ML estimates for real and hypothetical materials (not first-principles results)

With ML-DFT-r2SCAN, we obtain for TiPd6Ag5 (Cmmm) a CIELAB lightness of 84.6.